ML-r²SCAN gives RbMg2AlSe4 [I-42m] (temperature: 300) an average lattice thermal conductivity κ_L at room temperature without isotope scattering (Boltzmann transport equation, r2SCAN) of 2.84 W m⁻¹ K⁻¹.

ML-r²SCAN gives Ba6ScNiPtRh [Pm] a formation energy from the elements of -0.30 eV/atom.

ML-DD-r²SCANH with spin-orbit coupling gives GeAsN3 [I-4m2] an estimated E_gap of 3.89 eV.

ML-r²SCAN gives Sc2IrAu2 [P4/mbm] an unscreened plasma frequency of 4.09 eV.

ML-r²SCAN gives P2CuGa [P4/mmm] an estimated E_gap of 0.00 eV.

ML-r²SCAN+rVV10 gives a (11-20) slab of ZnAlAsSe [R3m] a surface energy of 0.77 J/m².

ML-r²SCAN+rVV10 gives single-layer ZrSe2 contacted by WSi2(110) a W_ad (unrelaxed) of 0.95 J/m².

ML-HSE06 + spin-orbit coupling predicts that the junction between In0.25Al0.4375Ga0.3125N and InGaN (In fraction 0.1875), pseudomorphic on GaN(0001) (remark: this method failed a lab check) has a CBO (In0.1875Ga0.8125N relative to In0.25Al0.4375Ga0.3125N) of -0.32 eV.

ML-HSE06 predicts that a (110) slab of Al2GeSe [I-42d] (from the bulk band edges) has a VBM depth below vacuum of 5.44 eV.

ML-r²SCAN+rVV10 with HSE06 band edges predicts that monolayer phosphorene on Co(10-10) (remark: this method failed a lab check) has an n-type Schottky barrier of 0.61 eV.

ML-r²SCAN with HSE06 band edges predicts that O-terminated diamond(110) covered by CuZn (remark: this method failed a lab check) has an n-type Schottky barrier of 3.75 eV.

an ML model of a dielectric-dependent hybrid + spin-orbit coupling gives Sr0.5Ca0.5ZrO3/PbSnO3 on LaScO3(001) (remark: this method failed a lab check) a VBO (Sr0.5Ca0.5ZrO3 relative to PbSnO3) of -1.04 eV.

ML-r²SCAN+rVV10 gives bilayer VNi2Se2 (remark: this method failed a lab check) an energy per unit area required to separate the layers of 0.390 J/m².

ML-r²SCAN predicts that Ba7Zn3O10 [Pmmm] has a shear modulus of elasticity of 37.6 GPa.

an ML model of a learned potential gives amorphous Al64As36 oxynitride with 24% N a mass per unit volume of 3.51 g cm⁻³.

ML-r²SCAN gives a (101) slab of ZnH2 [P41212] a surface energy of 0.30 J/m².

ML-r²SCAN gives a neutral Nb vacancy (V_Nb) in LiNbO3 [R3c] (at the Nb-rich extreme) a ΔE_f of 14.21 eV.

ML-r²SCAN gives ZnSi64 [P-43m] (temperature: 300) an average lattice thermal conductivity κ_L at room temperature without isotope scattering (Boltzmann transport equation, r2SCAN) of 37 W m⁻¹ K⁻¹.

ML-r²SCAN+rVV10 predicts that a (11-20) slab of Rb2Y2Se3S [P3m1] has a surface energy of 0.69 J/m².

ML-r²SCAN+rVV10 gives C9H11IO3 [P-1] a shear modulus of elasticity of 5.4 GPa.

ML-r²SCAN with HSE06 band edges gives interstitial Mg in La2Si2O7 [C2/m] (in the growth that favours it most) (remark: further charges may be stable) a formation energy ΔE_f with the Fermi level at the center of the bandgap of -0.11 eV.

ML-r²SCAN predicts that Cu5Au3S [P4/nmm] has an estimated E_gap of 0.00 eV.

ML-r²SCAN+rVV10 predicts that Ca4GeBr4 [C2/m] has a bulk modulus B_0 of 23.4 GPa.

an ML model of a dielectric-dependent hybrid + spin-orbit coupling predicts that the junction between CaSnO3 and SrSnO3, pseudomorphic on KTaO3(001) (remark: this method failed a lab check) has a CBO (SrSnO3 relative to CaSnO3) of -0.25 eV.

ML-r²SCAN+rVV10 predicts that Cs3FeB6Sb10 [Imm2] has an estimated E_gap of 0.27 eV.

ML-r²SCAN gives a neutral Ga vacancy (V_Ga) in Pr2PtGa12 [P4/nbm] (at the Ga-rich extreme) a ΔE_f of 0.61 eV.

ML-r²SCAN predicts that Hf8Zr2C4N3O3 [R-3m] has a formation energy from the elements of -1.90 eV/atom.

ML-r²SCAN predicts that the (10-10) surface of CaGa2 [P63mc] has an electron work function of 2.82 eV.

ML-r²SCAN predicts that the (001) surface of Zr2Os [I4/mmm] has an electron work function of 3.48 eV.

ML-r²SCAN with HSE06's shift predicts that glassy Ti18.5Al8.4Nb6.7O66.4 (remark: a learned potential made the glass; this method failed a lab check) has an estimated Tauc gap of 4.11 eV.

ML-r²SCAN+rVV10 predicts that amorphous Ge33Si25Ta42 (remark: a learned potential made the glass) has an energy of formation ΔE_f of -0.08 eV/atom.

ML-HSE06 + spin-orbit coupling predicts that the junction between AlSb and InAlSb (In fraction 0.25), pseudomorphic on GaSb(110) (remark: this method failed a lab check) has a CBO (In0.25Al0.75Sb relative to AlSb) of -0.05 eV.